Estimated by a model fitted to DFT

When the nearest-neighbour configuration of Te on the Se sublattice and Ga substituting for W in bulk 2H-WSe2 is calculated with surrogate HSE06, the neutral binding energy is 0.25 eV. When Li at an interstitial site immediately neighbouring a single Ni interstitial in monoclinic HfO2 is calculated with ML-estimated HSE06, the binding energy for Li_i(+1) + Ni_i(0) → Li_i–Ni_i(+1) is 0.21 eV. When Y occupying one In site with the O-on-P substitution as its nearest neighbour in ZB InP is calculated with ML-HSE06, the binding energy for E_F pinned at the valence band's top is 0.6 eV. We ran ML-HSE06 on a nearest-neighbor pair of a H_i interstitial and a Cr atom at an interstitial site in α-Al2O3 and found that its binding energy evaluated at the valence band's top is -0.97 eV. We ran ML-HSE06 on the Cl-on-N substitution paired with a single Ge atom replacing Al at nearest-neighbour distance in wurtzite AlN and found that its complex binding energy for total charge +1 is 2.28 eV. When interstitial Na beside an extra, interstitial Cr atom in zinc-blende GaAs is calculated with estimated HSE06, the neutral-state association energy is 0.26 eV. When the Mn interstitial next to substitutional Sn on the Ga site in monoclinic Ga2O3 is calculated with estimated HSE06, the pair binding energy (Sn_Ga(+1) + Mn_i(+1) → Sn_Ga–Mn_i(+2)) is -0.45 eV. We ran ML-estimated HSE06 on a complex of a boron atom occupying a carbon site and an extra, interstitial lithium atom in C (space group Fd-3m) and found that its binding energy with the Fermi level at mid-gap is 1.53 eV. When Cl on O's site next to interstitial Fe in cubic Y2O3 is calculated with ML-predicted HSE06, the reaction energy gain for Cl_O(+1) + Fe_i(+1) → Cl_O–Fe_i(+2) is -0.2 eV. When Ge in place of one B atom next to a V_B vacancy in bulk hexagonal BN is calculated with ML-HSE06, the binding energy of the 0 complex is 2.5 eV. When Hf substituting for Mo next to the O_i defect in bulk 2H-MoS2 is calculated with ML-predicted HSE06, the binding energy (positive if they attract) (Fermi level at the conduction band's bottom) is 0.17 eV. We ran ML-predicted HSE06 on the F_i defect and Sn on the Ga sublattice on neighbouring sites in wurtzite GaN and found that its complex binding energy with E_F at the conduction band's bottom is 0.62 eV. When substitutional Al on the Si sublattice next to a F atom occupying a N site in sinoite (Si2N2O) is calculated with ML-HSE06, the charge-conserving binding energy for Al_Si(-1) + F_N(+2) → Al_Si–F_N(+1) is 2.39 eV. We ran ML-predicted DFT-HSE06 on Be on Cd's site next to interstitial vanadium (V, which isn't a vacancy) in zinc-blende CdTe (space group F-43m) and found that its binding energy (positive means attraction) for Be(Cd)^{×} + vanadium(i)^{•} -> (Be(Cd)-vanadium(i))^{•} is 0.18 eV. We ran ML-HSE06 on F occupying one O site paired with substitutional Be on the Mg site at nearest-neighbour distance in periclase (MgO) and found that its binding energy (positive if they attract) (Be_Mg(0) + F_O(+1) → Be_Mg–F_O(+1)) is 0.49 eV. When a complex of interstitial vanadium and a substitutional Al dopant in diamond cubic silicon is calculated with ML-estimated HSE06, the binding energy of the complex (positive if bound) for (Al_Si-vanadium_i) (q = 0) from Al_Si (q = -1) + vanadium_i (q = +1) is 0.71 eV.